Estimated by a model fitted to DFT

With surrogate r2SCAN+rVV10, we obtain for a CoSn₂(100)/LaNbO₄(110) junction (remark: this method failed a lab check: work of separation) a work of separation of 0.67 J m⁻².

With surrogate r2SCAN+rVV10, we obtain for a Pd₃Sn(110)/Cu(111) junction a work of separation of 3.1 J m⁻².

Calculations on Pnma Ni2Si(001) on F-43m VFeSb(110) with surrogate r2SCAN+rVV10 (remark: this method failed a lab check: work of separation) yield a work of separation of 3.15 J m⁻².

With surrogate r2SCAN+rVV10, we obtain for a CaTi₂O₄(001)/ScSb(100) junction a work of separation of 1.22 J m⁻².

Calculations on a Sr₂Nb₅O₉(001)/hexagonal YSi₂(10-10) junction with surrogate r2SCAN+rVV10 yield a work of separation of 1.22 J m⁻².

Calculations on a HoHg(100)/LaRh(010) junction with surrogate r2SCAN+rVV10 yield a work of separation of 2.09 J m⁻².

With surrogate r2SCAN+rVV10, we obtain for a Ti₂N(110)/CaIn₂P₂(0001) junction (remark: this method failed a lab check: work of separation) a work of separation of 2.81 J m⁻².

With surrogate r2SCAN+rVV10, we obtain for Pt(001) on ZrSiO4(101) (zircon structure) (remark: this method failed a lab check: a work of adhesion's change between two substrates) a work of separation of 1.51 J m⁻².